Estimates, from a fitted model

# ML-estimated thermal conductivity [W/(cm K)]; ML-estimated shear modulus [GPa]; ML-estimated melting point [kelvins]; ML-estimated enthalpy of formation from the elements [eV per atom]; ML-estimated highest phonon frequency [cm⁻¹]
LuAs3O9: 0.0445 38 1300 -1.98 980
Ba0.97Sn0.03Nb2O6: 0.0184 59 1800 -3.05 910
ferripyrophyllite (FeSi2HO6) [P-1, triclinic]: 0.055 45 1200 -2.44 2000
Zr2CdCl10: 0.0094 8 710 -1.93 360
Ge0.96Cu0.04: 0.206 38 750 0.05 270
Dy4Ge2S3O7: 0.0218 56 1800 -2.86 710
Hf2Fe12Co7: 0.290 72 1700 -0.15 320
YbMn2Bi2: 0.0292 22 1200 -0.36 190
Sc6Ni2Ge6O23: 0.0397 77 1800 -2.71 830
O3TbYb [Pnma, orthorhombic]: 0.0319 74 2600 -3.81 620
CaGa2As2: 0.0486 41 1400 -0.74 280
AgH: 0.0347 19 700 0.19 1100
AgMgPO4: 0.0185 45 1300 -2.33 1100
ScB0.94Al0.06O3: 0.174 80 1900 -3.38 1300
Te5SiGa2: 0.0169 16 950 -0.38 400
RbDy(WO4)2 [C2/c, monoclinic]: 0.0266 40 1600 -2.70 930
SrZr2MnSe2O5: 0.0213 44 1700 -2.80 670
ZnO0.95Se0.05: 0.163 43 2000 -1.76 550
YbDyS3: 0.0154 37 1800 -2.27 320
Ti5Ga0.9Ge2.1 [P63/mcm]: 0.073 77 2000 -0.63 370
TiGe1.98Se0.02: 0.292 90 1400 -0.48 300
Hg0.96Zn0.04Se: 0.0105 15 1000 -0.24 180
As2SF14: 0.0100 5.0 230 -2.07 1000
Gd4Si3Se12 [P21/c, monoclinic]: 0.0104 22 1400 -1.38 430
Sr0.31Ca0.7AgSb: 0.0108 28 1400 -0.73 200
Cs2Ba2S3O12: 0.0114 15 1100 -2.33 1200
Ag2CdIn14P4S17: 0.0121 21 1200 -0.62 400
Al4As2GaP3: 0.155 47 1900 -0.67 450
Na2Co12As7: 0.0235 59 1300 -0.27 330
YbAg3Br6: 0.0051 7.5 750 -1.11 200
K2MgBrCl3: 0.0128 12 860 -2.22 310
Sr1.008Mg0.984Fe0.005Mn0.0026Co0.0004C2O6: 0.0372 41 1300 -2.41 1500